Approximate values from a learned model

1. InScMg$_{3}$HfSb$_{2}$O$_{13}$ (P$\bar{4}$): ML-r2SCAN meta-GGA electron effective mass 0.42 m_e
2. amorphous La83Hf13Al4 oxynitride with 33% N: ML-r2SCAN+rVV10 (remark: a learned potential made the glass) density 6.49 g/cm³
3. In$_{9}$Ta$_{3}$Te$_{6}$Se$_{4}$ (Cmmm): ML-r2SCAN meta-GGA estimated band gap 0.00 eV
4. GaBi (gallium bismuthide) (Pm$\bar{3}$m), (111) face: ML-r2SCAN meta-GGA work function 4.25 eV
5. SrMoO$_{4}$(001) (scheelite structure) covered by TiN(001): ML-r2SCAN+rVV10 with HSE06 band edges electron barrier 0.44 eV
6. InHBrCl (R3m): ML-HSE06 hybrid DFT estimated band gap 3.70 eV
7. TeO$_{2}$(100) (paratellurite structure) covered by Ag(001): ML-r2SCAN+rVV10 with HSE06 band edges electron barrier 1.46 eV
8. Ba4Sr4CaB6N12 (P4/mmm): ML-r2SCAN meta-GGA hole mass 1.17 m_e
9. V$_{2}$TiO$_{4}$ (Fd$\bar{3}$m): ML-r2SCAN+rVV10 shear modulus 66 GPa
10. Ni$_{4}$Fe$_{3}$H(103) surface (I4/mmm): ML-r2SCAN meta-GGA surface energy 2.23 J/m2
11. Mn$_{2}$ZnO$_{8}$ (P$\bar{3}$m1): ML-r2SCAN+rVV10 hole mass 3.02 m_e
12. AuBe/a-SiO$_{2}$ interface: ML-r2SCAN meta-GGA (remark: a learned potential made the glass) unrelaxed work of separation 1.13 J/m²